These calculated values have been blurred a little, so none is exact

With approximate HSE06, we obtain for mobile interstitial P carrying total charge +1 in bulk 2H-WSe2 (remark: r2SCAN's barrier changed by +0.12 eV from the smaller supercell to the larger, so it may not be converged in the cell's size; At the lowest form or the saddle a carrier is only weakly bound, and spreads over much of the supercell) a hopping barrier for long-range diffusion (within the (0 0 1) plane) of 1.05 eV.
With approximate HSE06, we obtain for the Nb_Mo-V_Mo complex in 2H-MoS2 [P63/mmc] a transition level below conduction band (0/-1) of 1.22 eV.
With approximate HSE06, we obtain for Ga on Hf's site next to W on Hf's site in HfZrO4 [Pc] (an ordered alloy) (remark: a level of Ga_Hf–W_Hf may be missing) a binding energy (positive if they attract) (Ga_Hf(-1) + W_Hf(0) → Ga_Hf–W_Hf(-1)) of -0.17 eV.
With approximate HSE06, we obtain for the Al_Ti-N_O pair in anatase TiO2 [I41/amd] a binding energy (positive if they attract) (Al_Ti(-1) + N_O(-1) → Al_Ti–N_O(-2)) of -0.46 eV.
Calculations on the 1NN complex of a single F interstitial with F on the O sublattice in monoclinic ZrO2 with approximate HSE06 (remark: F_O–F_i can rearrange into a lower defect; the host may rearrange around F_i(0); F_i can rearrange into a lower defect) yield a binding energy (positive if they attract) (F_O(+1) + F_i(0) → F_O–F_i(+1)) of -0.17 eV.
With approximate HSE06, we obtain for a nearest-neighbor pair of Hf on the Al site and Ga substituting for Al in wurtzite AlN a fixed-charge binding energy for Ga_Al(0) + Hf_Al(+1) → Ga_Al–Hf_Al(+1) of -0.68 eV.
Calculations on Cl on O moving with a neighbouring V_O in the +1 charge state in quartz-type GeO2 with approximate r2SCAN yield a long-range migration barrier (along [0 0 1]) of 3.51 eV.
Calculations on a nearest-neighbor pair of S in place of one P atom and an O_P substitution in zinc-blende InP with approximate HSE06 (remark: the host may rearrange around O_P–S_P(0)) yield a E_B (neutral) of 0.23 eV.
With approximate HSE06, we obtain for N substituting for O next to a V_Mg vacancy in rock-salt MgO (remark: N_O–v_Mg can rearrange into a lower defect) a binding energy (attraction positive) for N_O(0) + v_Mg(-2) → N_O–v_Mg(-2) of 0.53 eV.
Calculations on the Be_B substitutional defect paired with the C-on-As substitution at nearest-neighbour distance in zinc-blende BAs with approximate HSE06 (remark: Be_B–C_As(0) may not be converged) yield a location of ε(0/-1) above the valence band edge of 0.24 eV.
With approximate HSE06, we obtain for Mg substituting for Si in β-Si3N4 a 0/-1 thermodynamic level (from VBM) of 0.48 eV.
Calculations on migration of interstitial zinc in SiC [P63mc] (4H, charge 0) with approximate HSE06 yield a long-range migration barrier (within the (0 0 1) plane) of 1.28 eV.
Calculations on the Be_B-V_N complex in hexagonal BN with approximate HSE06 yield a position of the 0/-1 level above the VBM of 4.29 eV.
With approximate HSE06, we obtain for Ta interstitial with charge +2 in zinc-blende AlAs (unpaired electrons: 3) (remark: If the spin changes on the way, to 1 unpaired electrons, the barrier in r2SCAN could be as low as 2.27 eV; If the spin changes on the way, to 1 unpaired electrons, the barrier in HSE06 could be as low as 2.34 eV) a migration barrier (in all three dimensions) of 2.34 eV.
With approximate HSE06, we obtain for the Sr-on-La substitution immediately neighbouring the Sr_La substitutional defect in rhombohedral perovskite LaAlO3 a binding energy with the Fermi level at mid-gap of 0.01 eV.
Calculations on a complex of Ga in place of one Sn atom and Nb substituting for Sn in rutile SnO2 with approximate HSE06 yield a transition level above valence band (+1/0) of 0.64 eV.
With approximate HSE06, we obtain for a complex of substitutional Sn on the In sublattice and an O interstitial in InGaZnO4 [P2/m] (an ordered alloy) (remark: Sn_In–O_i(-1) is lower with its parts further apart) a binding energy of the -1 complex of -0.08 eV.
Calculations on the nearest-neighbour pair of La at a site normally held by Al and a vacancy left by a missing O atom in α-Al2O3 with approximate HSE06 yield an energy released by the reaction La_Al(0) + v_O(-1) → La_Al–v_O(-1) of 2.24 eV.
With approximate HSE06, we obtain for the 1NN complex of the Lu-on-Hf substitution with S occupying one O site in monoclinic HfO2 (remark: the host may rearrange around Lu_Hf–S_O(+5); Lu_Hf–S_O(+5) may not be converged; a level of Lu_Hf–S_O may be missing) a +5/+3 level relative to the VBM of 1.59 eV.
With approximate HSE06, we obtain for a single Ge atom replacing Si directly beside a vacancy left by a missing Si atom in α-quartz SiO2 (remark: Ge_Si–v_Si(-1) may not be converged; Ge_Si–v_Si can rearrange into a lower defect) a transition level above valence band (0/-1) of 3.43 eV.
With approximate r2SCAN, we obtain for In in interstitial configuration, q = +1 in La2O3 (hexagonal) a kinetic barrier to long-range diffusion (within the (0 0 1) plane) of 0.32 eV.
Calculations on C at a site normally held by N in the first coordination shell of substitutional C on the N site in orthorhombic Si2N2O with approximate HSE06 yield a thermodynamic +2/0 level above the valence band of 0.08 eV.
Calculations on the Mg_In-Sn_In complex in bixbyite In2O3 with approximate HSE06 yield a binding energy (Fermi level at mid-gap) of 0.6 eV.
With approximate HSE06, we obtain for substitutional C on the N sublattice paired with a Ga atom at an interstitial site in wurtzite GaN (remark: the host may rearrange around C_N(+3)) a complex binding energy with E_F at the valence band's top of 0.77 eV.